Estimates, from a fitted model

For each compound: ML-estimated Debye temperature [K]; ML-estimated thermal conductivity [W/(m K)]
Co1 P1 Yb1 | 310 7.1
GaVO4 | 510 3.9
Mn1 Nb1 Zr1 | 310 10
Ag1 Cd1 Yb1 | 170 35
Ir0.58Mn0.0288Rh0.3312Se2 | 230 3.3
NbSiH | 600 30
Er1 Pt1 Sb1 | 260 3.2
Sc0.92Nb0.08Sn3 | 220 21